Approximate values: calculated results with some random noise added.

What does approximate r²SCAN with HSE06 band edges give for the hole barrier of Zr₃Cu₄Si₂ in contact with CdSe(0001̄) (remark: this method failed its lab check)? about 1.5 eV.
Modelling TaGe₂ in contact with ZnS(110) (remark: this method failed a lab check: a barrier's change between two contacts on one III–V crystal; this method failed a lab check: a barrier's change between two nitrides or other such compounds on Si or Ge) with approximate r²SCAN with HSE06 band edges, one finds that the hole barrier is about 1.41 eV.
Approximate r²SCAN with HSE06 band edges | PtPb₄ in contact with InGaP₂(001) (remark: this method failed its lab check) | hole barrier | 0.50 eV
Q: What is the approximate r²SCAN+rVV10 with HSE06 band edges hole barrier for orthorhombic GeAsSe(001) with a D03 LaMg₃(100) overlayer (remark: this method failed a lab check: a barrier's change between two metals on one substrate)? A: about 1.49 eV.
Note that the approximate r²SCAN with HSE06 band edges hole barrier for an Os₃Nb gate electrode on a-HfO₂ (remark: a learned potential made the glass; doubtful) is about 3.46 eV.
For P63/mmc AlTi4N3(0001) on R-3m NaRhO2(0001) (remark: this method failed a lab check: a barrier's change between two metals on one substrate), the hole barrier expected from approximate r²SCAN+rVV10 with HSE06 band edges is about 1.13 eV.
Using approximate r²SCAN with HSE06 band edges, we find that the hole barrier for Ni₂Si in contact with SiGe(100) is 1.2 eV.
The approximate r²SCAN+rVV10 with HSE06 band edges value of the hole barrier for cubic RuS₂(100) with a Cu3Au-type VIr₃(100) overlayer (remark: this method failed a lab check: a barrier's change between two metals on one substrate) is 1.23 eV.
